Formula	Functional	Remark	Work of separation [J/m²]
Ir2Si (010)/B6O (01-12) interface	ML-r²SCAN+rVV10	this method failed a lab check	3.56
TaAs2 (20-1)/Mo5Si3 (100) interface	ML-r²SCAN+rVV10	this method failed a lab check	2.95
Na (100)/ZnAl2O4 (110) interface, coincidence cell 2	ML-r²SCAN+rVV10	this method failed a lab check	1.15
Ba2SnO4 (001)/LiCoO2 (10-14) interface, coincidence cell 2	ML-r²SCAN+rVV10	this method failed a lab check	1.06
GaPO4 (0001)/Ba2ZnN2 (001) interface	ML-r²SCAN+rVV10	this method failed a lab check	2.41
Mo5Si3 (101)/TeO2 (101) interface	ML-r²SCAN+rVV10	this method failed a lab check	2.38
SrTiO3 (110)/Rb2Te (110) interface	ML-r²SCAN+rVV10	this method failed a lab check	0.60
InNbO4 (110)/LaOS (201) interface	ML-r²SCAN+rVV10	this method failed a lab check	1.19
Al (111)/BaPdS2 (110) interface	ML-r²SCAN+rVV10	this method failed a lab check	0.78
MgTe2 (100)/CdSnAs2 (110) interface	ML-r²SCAN+rVV10	this method failed a lab check	0.56
HfSi2 (001)/MgF2 (100) interface	ML-r²SCAN+rVV10	this method failed a lab check	0.51
TiSi2 (010) [Cmcm]/Ba2ZnAs2 (010) interface	ML-r²SCAN+rVV10	this method failed a lab check	1.09
P6/mmm YCu5(10-10) on Cmcm ZrTe5(010)	ML-r²SCAN+rVV10	this method failed a lab check	1.57
Pnma SnS(100) on P-42m AgIn5Se8(001)	ML-r²SCAN+rVV10	this method failed a lab check	0.38
NaHoS2 (10-14)/Pd2Si (11-21) interface	ML-r²SCAN+rVV10	this method failed a lab check	1.11
P-3m1 Sb2Te(0001) on F-43m ZnTe(110)	ML-r²SCAN+rVV10	this method failed a lab check	0.24